Formula	Space group	Method	Total density of states (TDOS) at EF [per eV per atom]
Ca3LaPt4	P4/mmm	ML-r2SCAN	0.293